README: all listed values are machine-learned estimates of what the stated method would give and should not be cited as calculations or measurements. Some random noise has been added.

The complex binding energy for neutral pair from neutral constituents (positive = bound) obtained with ML-predicted HSE06 for the complex formed by substitutional N on the O site and the Cl interstitial in cubic Y₂O₃ (Ia-3) is about 0.6 eV.
The ML-predicted HSE06 result for the binding energy (positive if they attract) (between neutral defects) of N on O's site next to interstitial Cl in cubic Y2O3 (Ia-3) is 0.8 eV.
Within the ML-predicted HSE06 approximation, the pairing energy for neutral defects (positive if bound) for the Ag_i–C_i complex in zinc-blende aluminium arsenide takes the value about 1.4 eV.
With ML-predicted HSE06, the E_bind for neutral defects (positive = bound) for Br on Se's site next to Sn on Zn's site in zinc-blende ZnSe (F-43m) is 1.24 eV.
Note that the ML-predicted HSE06 binding energy of the complex (positive if bound) for neutral pair from neutral constituents for the Al_Ce–C_i center in fluorite CeO2 is about 3.48 eV.
Method: ML-predicted HSE06; property: binding energy of the complex (positive = bound) for neutral pair from neutral constituents; structure: the cobalt-germanium pair (Co_i–Ge_In) in CuAu-I ordered In0.5Ga0.5As (compositionally ordered alloy); value: 0.63 eV.
If you need the association energy (neutral pair from neutral constituents, positive = bound) for the Co_Ge–Se_O pair in α-quartz germanium oxide (#152), ML-predicted HSE06 gives 1.7 eV.
Our ML-predicted HSE06 estimate of the binding energy for neutral pair from neutral constituents (positive = bound) for a C–Fe defect pair (C_i–Fe_i) in cubic scandia is 4.12 eV.
With exchange and correlation described by ML-predicted HSE06, the binding energy (positive if they attract) (between neutral defects) for P on C's site next to vanadium on C's site in C (Fd-3m) is 1.3 eV.
ML-predicted HSE06 predicts the binding energy (positive = bound) for neutral defects for a pair made of Fe in an interstitial position and a vacant Al site (Fe_{i}–Va_{Al}) in rhombohedral AlLaO3 to be 8.6 eV.
Using ML-predicted HSE06, we find that the binding energy (energy released on pairing) for neutral defects for Al on Si's site next to Cu on Si's site in 3C-SiC (F-43m) is 0.4 eV.
For Te on O's site next to interstitial Mn in Si2N2O (Cmc21), the binding energy (positive if bound) for neutral defects expected from ML-predicted HSE06 is about 0.5 eV.
In the case of Zn_Zr–Ca_Zr in baddeleyite (ZrO₂), the E_bind for neutral defects (energy released on pairing) from ML-predicted HSE06 is -0.34 eV.
We report the ML-predicted HSE06 binding energy (positive if they attract) (between neutral defects) for a pair made of Pt substituting for Sn and Hf substituting for Sn in cassiterite (SnO2) as about 0.08 eV.
The value we adopt for the ML-predicted HSE06 E_bind (neutral defects, energy cost of separating the pair) of the Cl-Nb pair (Clᵢ–Nbᵢ) in zinc-blende SiC is 1.55 eV.
For the binding energy of the complex for neutral defects (positive means attraction) for a $\mathrm{Al_{i}}$-$\mathrm{Zn_{Si}}$ pair in alpha-quartz SiO$_2$, the ML-predicted HSE06 value is 9.95 eV.
The ML-predicted HSE06 data give the pairing energy (positive if bound) for neutral pair from neutral constituents for Li_Zn-Hfᵢ in B4 ZnO as 4.4 eV.
Estimated Eb (neutral pair from neutral constituents, positive if bound) for the H_O–Au_Ti center in anatase TiO2 (ML-predicted HSE06): 2.0 eV.
